Estimated by a model fitted to DFT

{"formula": "RuAl(110) deposited on SrMoO4(001)", "xc": "ML-r²SCAN+rVV10", "remark": "this method failed a lab check: a work of adhesion's change between two substrates", "work of separation [J/m²]": 0.9}
{"formula": "Cmcm Hf3AlN(001)/P4/mbm V3B2(201)", "xc": "ML-r²SCAN+rVV10", "work of separation [J/m²]": 3.99}
{"formula": "C2/m TaAs2(20-1) on Cmcm VB(111)", "xc": "ML-r²SCAN+rVV10", "work of separation [J/m²]": 2.69}
{"formula": "I4/mcm Ir3Si(110)/R-3 BiI3(01-12)", "xc": "ML-r²SCAN+rVV10", "remark": "this method failed a lab check: work of separation", "work of separation [J/m²]": 2.05}
{"formula": "Fd-3m NdPt2(110) on I41/a BaWO4(001)", "xc": "ML-r²SCAN+rVV10", "remark": "this method failed a lab check: work of separation", "work of separation [J/m²]": 1.02}
{"formula": "I4/mcm Zr2Si(101)/Pm-3m ThTe(110)", "xc": "ML-r²SCAN+rVV10", "work of separation [J/m²]": 2.2}
{"formula": "P6_3/mcm Zr5Ge3(0001)/Pnma PdSi(101)", "xc": "ML-r²SCAN+rVV10", "work of separation [J/m²]": 3.12}
{"formula": "Pnma PdGe(011)/Cmcm CrB(010)", "xc": "ML-r²SCAN+rVV10", "work of separation [J/m²]": 2.91}
{"formula": "Sn(100) deposited on PtCoO2(01−12)", "xc": "ML-r²SCAN+rVV10", "remark": "this method has passed no lab check, and failed one on pairs that react", "work of separation [J/m²]": 1.49}
{"formula": "P6_3/mmc MnBi(10-10)/P6_3/mmc Na3As(0001)", "xc": "ML-r²SCAN+rVV10", "remark": "this method failed a lab check: work of separation", "work of separation [J/m²]": 0.52}
{"formula": "P3_121 Te(10-10)/Fm-3m BaS(100)", "xc": "ML-r²SCAN+rVV10", "work of separation [J/m²]": 0.39}
{"formula": "P-4m2 HgCdTe2(100) [zincblende (110)]/Pnma Sb2Se3(100)", "xc": "ML-r²SCAN+rVV10", "work of separation [J/m²]": 0.21}
{"formula": "Ce(001) deposited on B-terminated Mo2B(001)", "xc": "ML-r²SCAN+rVV10", "remark": "this method has passed no lab check, and failed one on pairs that react", "work of separation [J/m²]": 3.64}
{"formula": "P6322 Ni3N(0001) on I4/m Zr5Te4(110)", "xc": "ML-r²SCAN+rVV10", "work of separation [J/m²]": 2.25}
{"formula": "P3_121 GeO2(10-11)/P2/c ScTaO4(010)", "xc": "ML-r²SCAN+rVV10", "work of separation [J/m²]": 0.94}
{"formula": "Pnma Pt2Ge3(001)/P-3m1 HfTe2(0001)", "xc": "ML-r²SCAN+rVV10", "work of separation [J/m²]": 0.54}
{"formula": "Pmmn Cu3Al(100)/Fd-3m YIr2(111)", "xc": "ML-r²SCAN+rVV10", "work of separation [J/m²]": 3.31}
{"formula": "Fm-3m Ag(110) on Cmcm SrSn(010)", "xc": "ML-r²SCAN+rVV10", "work of separation [J/m²]": 1.2}
{"formula": "Pnma NiSi(011) on P21/m MoTe2(001)", "xc": "ML-r²SCAN+rVV10", "work of separation [J/m²]": 0.82}
{"formula": "P6_3/mmc Re(10-10)/Pnma Ni2Si(101)", "xc": "ML-r²SCAN+rVV10", "work of separation [J/m²]": 4.82}
{"formula": "Pnma GeSe(100)/Fm-3m BaS(100)", "xc": "ML-r²SCAN+rVV10", "work of separation [J/m²]": 0.51}
{"formula": "Pnma Nb2C(011)/Pm-3m VIr3(110)", "xc": "ML-r²SCAN+rVV10", "work of separation [J/m²]": 3.98}
{"formula": "Fd-3m LuIr2(110)/Pm-3n Nb3Sn(110)", "xc": "ML-r²SCAN+rVV10", "work of separation [J/m²]": 6.77}
{"formula": "P6/mmm TiB2(10-12)/F-43m CdS(100)", "xc": "ML-r²SCAN+rVV10", "remark": "this method failed a lab check: work of separation", "work of separation [J/m²]": 2.33}
{"formula": "P-3m1 La2O3(0001)/P-3m1 Pr2O3(0001)", "xc": "ML-r²SCAN+rVV10", "work of separation [J/m²]": 2.19}
{"formula": "P6_3/mmc Zr(10-11)/P6_3/mcm Ti5Si3(10-10)", "xc": "ML-r²SCAN+rVV10", "work of separation [J/m²]": 3.98}
{"formula": "R-3m B6As(01-12) on R-3m LiRhO2(0001)", "xc": "ML-r²SCAN+rVV10", "work of separation [J/m²]": 1.91}
{"formula": "P6/mmm MgB2(10-11)/Cmcm Hf3AlN(021)", "xc": "ML-r²SCAN+rVV10", "work of separation [J/m²]": 3.66}
{"formula": "P-6m2 ZrTe(10-10)/R-3m YOF(0001)", "xc": "ML-r²SCAN+rVV10", "remark": "this method failed a lab check: work of separation", "work of separation [J/m²]": 0.26}
{"formula": "Cmc21 MoP2(010) on P63mc CdSe(11-20)", "xc": "ML-r²SCAN+rVV10", "remark": "this method failed a lab check: work of separation", "work of separation [J/m²]": 0.39}
{"formula": "P63/mmc Re(10-11) on P63/mmc VP(10-10)", "xc": "ML-r²SCAN+rVV10", "work of separation [J/m²]": 4.22}
{"formula": "P42/mnm MoO2(100) on P63/mmc Mg(10-10)", "xc": "ML-r²SCAN+rVV10", "work of separation [J/m²]": 2.36}